ML estimates for real and hypothetical materials (not first-principles results)

crystal; space group; theory; interband ε2 (1.25 eV)
ScTaLa4; R3m; ML-DFT (r2SCAN); 42
Sc2TiCo2; C2/c; ML-DFT (r2SCAN); 32
Ba3Tb2Cu5Ni12Rh8; P-6m2; ML-DFT (r2SCAN); 36
orthorhombic MgZrGa8Ru10; Cmmm, no. 65; ML-DFT (r2SCAN); 9
hexagonal Rh5IrAs3; P63/mcm, no. 193; ML-DFT (r2SCAN); 29
tetragonal ZrNi9Ag2; P4/mmm, no. 123; ML-DFT (r2SCAN); 42
orthorhombic Sr2LaInAg3; Pnma, no. 62; ML-DFT (r2SCAN); 25
orthorhombic V2FeSn3; Cmmm, no. 65; ML-DFT (r2SCAN); 26
TiCo3; Pm-3m; ML-DFT (r2SCAN); 25
tetragonal NiZr2Au; P4mm, no. 99; ML-DFT (r2SCAN); 29
orthorhombic Mg8Ba2Ga3; Cmmm, no. 65; ML-DFT (r2SCAN); 28
orthorhombic Si6Ni9Ru; Imm2, no. 44; ML-DFT (r2SCAN); 29